crystal & space group & functional & mass per unit volume [g/cm^3] \\
\hline
Ca8AuSn2 & C2/m & ML-r2SCAN & 3.55 \\